ML estimates for real and hypothetical materials (not calculations)

| Crystal | Functional | Remark | Unrelaxed work of separation [J/m²] |
|---|---|---|---|
| largely disordered Pt3Zr on amorphous ZrO2 with 7 O/nm² between them | ML-r²SCAN | a learned potential made the glass | 3.93 |
| crystalline Mo3TaN4–amorphous ZrO2 interface, with 2 O/nm² at the interface | ML-r²SCAN | a learned potential made the glass | 3.59 |
| largely disordered AlPb–amorphous ZrO2 interface, with 2 O/nm² at the interface | ML-r²SCAN | a learned potential made the glass | 2.37 |
| Ru3Ga–amorphous ZrO2 interface | ML-r²SCAN | a learned potential made the glass | 1.59 |
| largely disordered RuSr on amorphous HfO2 with 4.5 O/nm² between them | ML-r²SCAN | a learned potential made the glass | 3.11 |
| crystalline Ti3VN4–amorphous HfO2 interface | ML-r²SCAN | a learned potential made the glass | 1.71 |
| crystalline RhW on amorphous ZrO2 with 2 O/nm² between them | ML-r²SCAN | a learned potential made the glass | 3.01 |
| crystalline TaWN2 on amorphous ZrO2 with 7 O/nm² between them | ML-r²SCAN | a learned potential made the glass | 4.35 |